A fitted model's guesses for possibly hypothetical materials (not simulated directly)

P-3m1 PtSe2(0001) on Pnma CaTiO3(010) / ML-r2SCAN+rVV10 with HSE06 band edges (remark: this method failed a lab check) / EF − Ev at the interface 2.1 eV
Pm-3m VTc(110) on Pm-3m Ca3SnO(100) / ML-r2SCAN+rVV10 with HSE06 band edges (remark: this method failed a lab check) / EF − Ev at the interface -0.4 eV
I4/mmm MoSi2(110) on Fm-3m CaS(100), fit 2 / ML-r2SCAN+rVV10 with HSE06 band edges (remark: this method failed a lab check) / EF − Ev at the interface 2.3 eV
Pm-3m MgAg(111) on Pnma YF3(010) / ML-r2SCAN+rVV10 with HSE06 band edges (remark: this method failed a lab check) / EF − Ev at the interface 7.8 eV
TaSi2(10-10) (P6422) on PrOBr(001) (P4/nmm) / ML-r2SCAN+rVV10 with HSE06 band edges (remark: this method failed a lab check; 4f levels left out) / EF − Ev at the interface 4.2 eV
ZrIr3(100) (Pm-3m) on SiC2N4(100) (Pn-3m) / ML-r2SCAN+rVV10 with HSE06 band edges (remark: this method failed a lab check) / EF − Ev at the interface 2.5 eV
TiSi2(111) (Fddd) on CaPtF6(01-12) (R-3) / ML-r2SCAN+rVV10 with HSE06 band edges (remark: this method failed a lab check) / EF − Ev at the interface 3.6 eV
Gd2BiO2(001) (I4/mmm) on Sb2TeSe2(0001) (R3m) / ML-r2SCAN+rVV10 with HSE06 band edges (remark: this method failed a lab check; 4f levels left out) / EF − Ev at the interface 0.8 eV
P6/mmm BaAg5(10-10) on Pna21 LiB3O5(210) / ML-r2SCAN+rVV10 with HSE06 band edges (remark: this method failed a lab check) / EF − Ev at the interface 5.8 eV
MgPd(110) (Pm-3m) on BaAu2O4(110) (I41/a) / ML-r2SCAN+rVV10 with HSE06 band edges (remark: this method failed a lab check) / EF − Ev at the interface 1.9 eV
Al(111) (Fm-3m) on Ca2Si(001) (Pnma), coincidence cell 4 / ML-r2SCAN+rVV10 with HSE06 band edges (remark: this method failed a lab check) / EF − Ev at the interface 0.2 eV
Ni3Sn4(100) (C2/m) on In4Sn3O12(100) (P-1) / ML-r2SCAN+rVV10 with HSE06 band edges (remark: this method failed a lab check) / EF − Ev at the interface 3.1 eV